crystal & space group & system & functional & remark & result \\
\hline
glassy In0.43Zn0.38Sn0.19O1.405 & - & - & ML-r²SCAN+rVV10 & a learned potential made the glass & ΔE_form -1.7 eV per atom \\
Bi2MnTiO6 & R3 & Sn-on-Bi substitution (SnBi) & ML-DD-RSH-CAM & further charges may be stable & (+/0) defect level above the top of the valence band 2.2 eV \\
HfNi2Ga in contact with cadmium sulfide (000-1) & - & - & ML-r2SCAN & - & interfacial energy per unit area (γ_int) -0.5 J/m2 \\
Y2PdAu3 & P4mm & - & ML-r2SCAN & - & compression modulus 110 GPa \\
Fe2B on AlAs(110) & - & - & ML-r²SCAN with HSE06 band edges & this method failed a lab check & electron injection barrier 0.7 eV \\
W3Pd6Pb & C2/m & - & ML-r2SCAN & - & shear modulus 57 GPa \\
ZrRh4Ga3 & I4/mmm & - & ML-r2SCAN & - & compression modulus 203 GPa \\
Mg2H3F & Cmcm & (110) face & ML-r2SCAN & - & surface formation energy 0.5 J/m2 \\
strontium titanate/yttrium orthoaluminate heterostructure, pseudomorphic on KTa0.5Sb0.5O3(001) & - & - & an ML model of a dielectric-dependent hybrid + spin-orbit coupling & this method failed a lab check & valence-band offset (SrTiO3 minus YAlO3) 0.5 eV \\
CsMgInAs2 & C2/m & - & ML-r²SCAN+rVV10 & without LO-TO splitting & highest Γ-point phonon frequency 290 cm-1 \\
LiLa2Se3 & P-3m1 & - & ML-r²SCAN+rVV10 & - & ΔE_f -2.1 eV per atom \\
EuNi2Sb4 & Fddd & - & ML-r2SCAN & - & compression modulus 67 GPa \\
AlO3 & Pm-3m & neutral Al monovacancy (VAl), Al-rich & ML-r2SCAN & - & ΔE_f 10.8 eV \\
tantalum (110) on Ti-terminated 312 MAX-structured titanium silicon carbide (0001) & - & - & ML-r²SCAN+rVV10 & this method failed a lab check & interfacial work of separation 4.8 J/m2 \\
glassy Ti0.57Ta0.38Nb0.05O2.215 & - & - & ML-r²SCAN+rVV10 & a learned potential made the glass & ΔE_form -3.2 eV per atom \\
Sr3In2WO9 & P-3m1 & (10-10) face & an ML model of the study of adsorption in HSE06 (starting from r²SCAN's structures) & - & E_ad of O using HSE06 2.2 eV \\
NiSn3Ir2Au6 & P21/c & - & ML-r2SCAN & - & free-carrier plasma frequency 3.9 eV \\
CuHgF8 & P-1 & Li-on-Hg substitution (LiHg) & ML-r²SCAN with HSE06 band edges & further charges may be stable & (0/-) defect level above the top of the valence band 1.3 eV \\
amorphous SiO2/HfO2 interface modified by an oxide layer of 75 at.% Tl and 25 at.% Ga on a cation basis & - & - & ML-r2SCAN & a learned potential made the glass; this method failed a lab check; the HfO2 is largely crystalline & threshold voltage shift ΔV_th -1.04 V \\
amorphous Ta37S23Se40 & - & - & ML-r²SCAN+rVV10 & a learned potential made the glass & ΔE_form -0.9 eV per atom \\
Sr2RhPdGa4 & Amm2 & - & ML-r2SCAN & - & free-carrier plasma frequency 4.4 eV \\
Na2Pb3HfS6 & C2/m & at 300 K & ML-r²SCAN+rVV10 & - & isotope-pure lattice thermal conductivity (LTC) 1.1 W/(m K) \\
HfTe2O8 & C2/c & - & ML-HSE06 & - & estimated band gap 3.5 eV \\
CdZnGe2As4 & I-4 & Al on Ge's site & ML-HSE06 & further charges may be stable & (0/-) defect level above the top of the valence band 0.0 eV \\
Pd & Fm-3m & dilute Cu solute & ML-r2SCAN & - & solution energy relative to the elemental solute -0.2 eV \\
NaSbO3/SrSnO3 on LaInO3(001) & - & - & an ML model of a dielectric-dependent hybrid + spin-orbit coupling & this method failed a lab check & valence-band offset (NaSbO3 minus SrSnO3) 0.2 eV \\
K3Ag2RhI2Cl8 & P2/m & - & ML-r²SCAN+rVV10 & - & estimated band gap 0.0 eV \\
CuZn4AlS6 & C2 & (101) surface & an ML model of the study of adsorption in HSE06 (starting from r²SCAN's structures) & - & E_ad of H using HSE06 0.7 eV \\
Fe8O9(OH)6 & C2 & (10-1) surface & ML-r²SCAN+rVV10 & - & valence band maximum below the vacuum level 5.8 eV \\
Mg2Cr2C3 & C2/m & (201) face & ML-r2SCAN & - & WF 3.7 eV \\
glassy Bi11Ge25Sb64 & - & - & ML-r²SCAN+rVV10 & a learned potential made the glass & tensile modulus 36 GPa \\
glassy S0.9As0.1 & - & - & ML-r²SCAN+rVV10 & a learned potential made the glass & density (d) 2.2 g/cm^3 \\